Estimated by a model fitted to DFT

Gd2BiO2(001)/Zr3O(10-11) | ML-predicted r2SCAN+rVV10 | work of separation: 2.8 J/m²
Au(111) on Bi2O3(−101) (bismite structure) | ML-predicted r2SCAN+rVV10 (remark: this method failed a lab check: a work of adhesion's change between two substrates) | work of separation: 0.8 J/m²
I4/mmm NbGa3(112) on P6/mmm YSi2(10-10) | ML-predicted r2SCAN+rVV10 | work of separation: 1.9 J/m²
TiRu(111)/thallium indium ditelluride (100) | ML-predicted r2SCAN+rVV10 (remark: this method failed a lab check: work of separation) | work of separation: 2.4 J/m²
V3B4(001)/niobium arsenide (101) | ML-predicted r2SCAN+rVV10 | work of separation: 3.8 J/m²
yttrium antimonide (100)/tin dioxide (100) | ML-predicted r2SCAN+rVV10 (remark: this method failed a lab check: work of separation) | work of separation: 1 J/m²
scandium trialuminide (100)/titanium cobalt antimonide (110) | ML-predicted r2SCAN+rVV10 (remark: this method failed a lab check: work of separation) | work of separation: 2.6 J/m²
SrMg2As2(0001)/magnesium titanate (0001) | ML-predicted r2SCAN+rVV10 | work of separation: 1.2 J/m²